At the ML-r²SCAN+rVV10 and r²SCAN level, ZnInAlTe3S [P1] shows a size of hydrostatic d of 1.33 pC/N.
At the ML-DFT (r2SCAN) level, Ag₂InAl₃P₂O₁₂ [#99] shows a size of hydrostatic d of 0.42 pC/N.
According to ML-DFT (r2SCAN), Al₂SiSn₃Bi₂ [#122] has a size of hydrostatic d of 0.23 pC/N.
According to ML-DFT (r2SCAN), BiTeO₃Cl [#19] has a size of hydrostatic d of 0.00 pC/N.
At the ML-r²SCAN+rVV10 and r²SCAN level, ZnGaAlTe3Se [P1] shows a size of hydrostatic d of 0.52 pC/N.
According to ML-r²SCAN+rVV10 and r²SCAN, Ca₅OS₄ [#79] has a size of hydrostatic d of 2.86 pC/N.
At the ML-DFT (r2SCAN) level, strontium closo-dodecaborate (SrB₁₂H₁₂) [#159] shows a size of hydrostatic d of 0.46 pC/N.
According to ML-r²SCAN+U and HSE06, VSc₂BaO₆ [#1] has a size of hydrostatic d of 11.20 pC/N.
At the ML-r²SCAN+U and HSE06 level, FeCu2MoPO7 [P42nm] shows a size of hydrostatic d of 2.00 pC/N.
At the ML-PBEsol+U level, Ni₅Ra₆O₁₅ [#155] shows a size of hydrostatic d of 0.11 pC/N.
According to ML-DFT (r2SCAN), SiPN₃ [#4] has a size of hydrostatic d of 0.65 pC/N.
At the ML-DFT (r2SCAN) level, Ag₉NbAs₂Se₁₂ [#31] shows a size of hydrostatic d of 2.40 pC/N.